Machine-learning estimates, not calculations

4H-SiC (P63mc), Sn on Si's site next to interstitial C by surrogate DFT-HSE06 → binding energy (positive if they attract) (Sn_Si(0) + C_i(+1) → Sn_Si–C_i(+1)) 0 eV
diamond-cubic Ge (Fd-3m), Mg on Ge's site next to interstitial Li by estimated DFT-HSE06 → binding energy (positive if they attract) (Mg_Ge(-2) + Li_i(+1) → Mg_Ge–Li_i(-1)) 0.71 eV
gallium phosphide, Li–K complex (Liᵢ–Kᵢ) by estimated DFT-HSE06 → binding energy (positive if they attract) (between neutral defects) -0.1 eV
zinc selenide, Ti–Cu complex (Ti_Zn–Cu_Zn) by estimated DFT-HSE06 → binding energy (positive if they attract) (Cu_Zn(-1) + Ti_Zn(0) → Cu_Zn–Ti_Zn(-1)) 0.08 eV
cubic diamond (carbon), O–Cl complex (Oᵢ–Clᵢ) by ML-estimated DFT-HSE06 (remark: shallow levels aren't counted) → transition level below conduction band (+1/0) 2.46 eV
zircon-type hafnium silicate (I4₁/amd), interstitial As diffusion, +1 charge state by estimated DFT-r2SCAN → migration barrier 0.69 eV
bulk 2H-molybdenum disulfide (P6₃/mmc), interstitial Ni diffusion, +1 charge state by surrogate DFT-HSE06 → migration barrier 0.68 eV
quartz (silica) (P3₂21), Cu–Y complex (Cuᵢ–Y_Si) by surrogate DFT-HSE06 → binding energy (positive if they attract) (Y_Si(-1) + Cu_i(-1) → Y_Si–Cu_i(-2)) -0.05 eV